Machine-learning estimates, not calculations

* MoC (10$\bar{1}$0) [P$\bar{6}$m2] grown on PtP$_{2}$ (100) [Pa$\bar{3}$]: estimated r2SCAN+rVV10 (remark: this method failed a lab check: work of separation) work of separation 3.41 J/m²
* FeRh (100) [Pm$\bar{3}$m] grown on TaMoN (001) [P4/nmm]: estimated r2SCAN+rVV10 work of separation 3.32 J/m²
* CuCrO$_{2}$ (1$\bar{1}$02) [R$\bar{3}$m] grown on CaO (100) [Fm$\bar{3}$m]: estimated r2SCAN+rVV10 work of separation 0.85 J/m²
* AuZn (100) [Pm$\bar{3}$m] grown on PdAs$_{2}$ (100) [Pa$\bar{3}$]: estimated r2SCAN+rVV10 work of separation 2.21 J/m²